crystal	space group	method	stiffness matrix element C13 [GPa]
Mg20Bi6Sb4Te5	I-42d	ML-r²SCAN+rVV10 and r²SCAN	25
V-W-Nb compound V5WNb6	Cccm	ML-r2SCAN	140
Y-Hf-Mg compound Y3HfMg	C2/m	ML-r2SCAN	26
CH3KN2O	P2_12_12_1	ML-r²SCAN+rVV10	16
ZrTiIr2As2	Pm	ML-r2SCAN	132
TbBiGe (terbium bismuth germanide)	P6_3mc	ML-r2SCAN	37
La6GeBi2Te3	C2/m	ML-r²SCAN+rVV10	42
Nb-Ru-Pt compound Nb4RuPt3	Pmmm	ML-r2SCAN	176